Rough figures, taken from calculations and perturbed at random.

Density functional theory with approximate hybrid DFT (HSE06) puts the binding energy (positive if they attract) (Fermi level at mid-gap) for a Li_Ga-Zr_Ga pair in beta-Ga2O3 at about 1.4 eV.
In the case of a F_O-N_i pair in monoclinic HfO2 (remark: F_O–N_i can rearrange into a lower defect; N_i can rearrange into a lower defect), the binding energy (positive if they attract) (F_O(+1) + N_i(+2) → F_O–N_i(+3)) from approximate PBE0 is -0.6 eV.
Based on approximate PBE0, the binding energy (positive if they attract) (Ti_Hf(-1) + H_i(-1) → Ti_Hf–H_i(-2)) for a Ti_Hf-H_i pair in ordered Hf0.5Zr0.5O2 (Pc, chemically ordered alloy) is estimated at 0.25 eV.
Note on an O_i-O_i pair in beta-Si3N4 (remark: O_i–O_i(-4) may not be converged; O_i–O_i can rearrange into a lower defect; the host may rearrange around O_i(-2)): binding energy (positive if they attract) (Fermi level at the conduction band's bottom) with approximate hybrid DFT (HSE06) is about -1.50 eV.
Approximate hybrid DFT (HSE06) puts the binding energy (positive if they attract) (Fermi level at mid-gap) for F on O's site next to Ge on La's site in hexagonal La2O3 (P-3m1) at 0.35 eV.
For reference, the approximate hybrid DFT (HSE06) binding energy (positive if they attract) (N_O(0) + v_O(+2) → N_O–v_O(+2)) for a N_O-V_O pair in cubic Y2O3 is 0.2 eV.
